Compound & Functional & Remark & Schottky barrier height for holes [eV] \\
\hline
Ru$_{2}$Si (100) on a rhombohedral InSe (0001) substrate, lattice match 2 & ML-r²SCAN+rVV10 with HSE06 band edges & this method failed a lab check & 0.79 \\
Sr (0001) on an YNiSb (110) substrate & ML-r²SCAN+rVV10 with HSE06 band edges & this method failed a lab check & 0.15 \\
P63/mmc C(0001) on Ibam Na3AgO2(001) & ML-r²SCAN+rVV10 with HSE06 band edges & this method failed a lab check & 0.31 \\
TaO$_{2}$ (100) on a SrTiO$_{3}$ (100) substrate & ML-r²SCAN+rVV10 with HSE06 band edges & this method failed a lab check & 3.29 \\
Al (100) on a RbTmO$_{2}$ (10$\bar{1}$4) substrate & ML-r²SCAN+rVV10 with HSE06 band edges & this method failed a lab check; 4f levels left out & 3.69 \\
Ti$_{2}$InN (0001) on a Nb$_{2}$O$_{5}$ (100) substrate & ML-r²SCAN+rVV10 with HSE06 band edges & this method failed a lab check & 3.73 \\
Pm-3m LaSn3(100) on Im-3 IrAs3(110) & ML-r²SCAN+rVV10 with HSE06 band edges & this method failed a lab check & -0.34 \\
P-3m1 SiTe2(0001) on F-43m AlP(110) & ML-r²SCAN+rVV10 with HSE06 band edges & this method failed a lab check & 1.28 \\
Ir (110) on a Ga$_{2}$Te$_{5}$ (121) substrate & ML-r²SCAN+rVV10 with HSE06 band edges & this method failed a lab check & 0.61 \\
NiSi$_{2}$ (111) on a LaAsTe (001) substrate & ML-r²SCAN+rVV10 with HSE06 band edges & this method failed a lab check & 0.33 \\
R-3m PdCoO2(01-12) on Fm-3m NaCl(100) & ML-r²SCAN+rVV10 with HSE06 band edges & this method failed a lab check & 3.48 \\
Fe (110) on a CdTe (100) substrate & ML-r²SCAN+rVV10 with HSE06 band edges & this method failed a lab check & 0.77 \\